Estimated by a model fitted to DFT

At the ML-predicted HSE06 level, a lithium-on-silicon substitution paired with a hydrogen interstitial defect in alpha-quartz SiO2 (remark: shallow levels aren't counted) shows a charge-state transition level (0/-1) referenced to the VBM of 2.58 eV. According to estimated HSE06, a fluorine-on-oxygen substitution paired with an indium-on-hafnium substitution in ferroelectric orthorhombic HfO2 (remark: shallow levels aren't counted) has a charge-state transition level (0/-2) referenced to the VBM of 5.4 eV. At the ML-predicted HSE06 level, nitrogen hopping between interstitial positions in bixbyite In2O3 (q = -3) shows a migration barrier of 2.03 eV. According to surrogate HSE06, palladium hopping between interstitial positions in anatase TiO2 (q = 0) has a migration barrier of 0.8 eV.